Throughout this document, values are a machine-learned model's estimates of what the named functional would produce, not calculations or measurements. Some random noise has been added.

The predicted bulk-to-interface segregation energy for the Ta/Si(100) heterointerface hosting magnesium substituting for Si (remark: an idealized interface), using ML-predicted DFT (r2SCAN), is about -3.1 eV.
Method: ML-predicted DFT (r2SCAN); property: relaxed work of separation (cost per unit area of detaching the film, with the impurity on the more favourable face); structure: TiN(001) deposited over 10.5 atoms/nm² of hydrogen on TiSi$_{2}$(001) (C49 structure) (remark: not checked against measurements); value: 0.44 J/m².
Estimated pairing energy for neutral defects (> 0 is attractive) for F on the P site complexed with H in an interstitial position in zinc-blende indium monophosphide (ML-predicted hybrid DFT (HSE06)): about 2.4 eV.
In the case of a vacancy whose nearest neighbours include one Ga and one Be in silicon-I, the vacancy-dopant cluster binding energy (amount by which the neutral cluster lies below all its isolated neutral parts) from ML-predicted hybrid DFT (HSE06) is 3.1 eV.
